# Machine-learning estimates for real and hypothetical materials (not simulated directly)

compound & space group & theory & ΔE to next CB (same spin) [eV] \\
\hline
Mg$_{30}$ZnNiSe$_{32}$ & P4/mmm & ML-r²SCAN+U & 0.2 \\
K3Rb3Mn3F13 & P21/c & ML-r²SCAN+U & 0.0 \\
Cs$_{8}$K$_{3}$RbCe$_{4}$F$_{24}$ & P2$_{1}$/m & ML-r²SCAN+U & 0.1 \\
Rb$_{2}$KCeBr$_{6}$ & Fm-3m & ML-r²SCAN+U & 0.0 \\